Estimated by a model fitted to DFT

Compound; Symmetry; Case; Functional; Remark; Result
wurtzite aluminium nitride; -; As_N–Ga_Al; ML-predicted HSE06; -; binding energy (n-type limit, E_F = E_c, isolated defects minus complex) 0.14 eV
wurtzite gallium mononitride; -; Ba_Ga–Na_Ga; ML-predicted HSE06; shallow levels aren't counted; (3−/2−) thermodynamic transition level above the valence band edge 2.09 eV
gallium monophosphide; F-43m; vacancy-mediated Li diffusion on the Ga sublattice, zinc-blende, q = -5; ML-r²SCAN; -; migration barrier 1.82 eV
B4 zinc monoxide; -; N_O–O_Zn; surrogate HSE06; -; binding energy ((N_O–O_Zn)⁰ formed from N_O⁰ + O_Zn⁰, isolated defects minus complex) 2.36 eV
3C-carborundum; -; Ca_Si–Mg_C; ML-estimated HSE06; -; binding energy ((Ca_Si–Mg_C)²⁻ formed from Ca_Si²⁻ + Mg_C⁰, isolated defects minus complex) 1.71 eV
monoclinic HfO2; P21/c; N on O's site next to a vacancy of O; ML-predicted HSE06; -; binding energy (n-type limit, E_F = E_c, isolated defects minus complex) -0.22 eV
trisilicon tetranitride; P63/m; Zr interstitial migration, β-phase, q = 0; estimated r²SCAN; -; migration barrier 0.68 eV
HfZrO4; Pc; Mn on Zr's site next to Ti on Hf's site, an ordered alloy; ML-HSE06; shallow levels aren't counted; (−/0) thermodynamic transition level above the valence band edge 1.94 eV